Within ML-r²SCAN+U, the (001) face of Al1 Cr1 Ni1 O4 (space group No. 91) is found to have a surface energy per unit area of 1.87 J m-2.

Within ML-r²SCAN, In3Zn on amorphous Al2O3 (remark: a learned potential made the glass) is found to have a work of separation with slabs frozen at the interface geometry of 0.47 J m-2.

Within ML-r²SCAN, Ta2AsPO10 (space group P21) is found to have an optical dielectric constant of 3.59.

Within ML-r²SCAN+rVV10 with HSE06 band edges, an orthorhombic BiVO₄(010)/orthorhombic La₃TaO₇(001) junction is found to have a VBO (BiVO₄ relative to La₃TaO₇) of -0.61 eV.